Estimates, from a fitted model

# ML-estimated band gap E_g [eV]; ML-estimated static dielectric constant; ML-estimated heat conductivity [W/(m K)]; ML-estimated electronic dielectric constant
Os0.95Eu0.05SbS: 0.97 24.0 7.3 15.3
Ag2HgGeTe4: 0.39 16.1 0.67 12.9
MgSnH5N2Cl3: 3.75 8.2 1.05 3.21
CaAu2(SO4)4: 2.47 5.5 3.00 3.02
BiCuOS0.51Se0.49: 0.94 100 0.85 11.8
Cu4Ni2SnGe2Se10: 1.01 15.5 1.34 12.8
Ge0.01Te0.99Pb0.99Sr0.01: 0.33 386 1.86 31.8
Be0.9Zn0.1S: 4.26 7.7 19.5 5.0
AgSn0.6Bi0.4Se2: 0.60 43.8 0.384 16.6
Ba3Zn5Fe2O11 [F-43m]: 2.58 13.0 2.54 3.81
CsI0.95F0.05 [Pm-3m]: 6.03 6.4 0.82 3.02
La(BiSe2)3: 0.46 71 0.63 17.2
NaAgCl2: 4.28 8.7 0.96 3.11
Sc2S0.6O2.4: 4.08 16.7 7.8 5.0
Ca3Ga2N4 [P21/c]: 2.87 18.2 4.48 5.4
Cd1.92Zn0.08GeO4 [Pnma]: 3.17 9.1 3.37 3.57
In2Ag2SeO3 [C2]: 1.34 18.0 1.36 6.8
Zn0.7Ca0.3O: 3.79 10.3 5.8 3.45
Na2Zn0.3Mg0.7Sn2S6: 2.73 9.0 1.08 4.36
Ba2Ca2Al5Ge4N13: 3.83 14.1 4.19 4.81
BaCd2GePdSe5: 1.66 14.0 0.54 7.2
Ce4InAsS9: 1.98 16.5 0.85 6.2
Cu0.13Ag0.87InSe2: 1.25 10.7 0.94 7.5
ZrS0.3Se1.7: 1.15 39.6 4.39 9.6
Zn0.04Cd0.96S: 2.46 8.7 8.5 5.2
Ba6La14Al4O33 [P-1]: 5.06 23.3 1.58 4.04
Sm5AgS8 [P-42m]: 2.17 18.2 1.27 7.1
KGeRuS4: 1.40 9.6 1.79 5.8
AsSiPt: 0.78 24.5 11.5 23.1
Al4Hg2S12TiZr: 1.88 24.1 0.86 6.5
CeZnAs0.7P0.3O: 1.04 23.3 2.47 9.0
Ca4As2F3: 1.69 11.9 3.04 5.5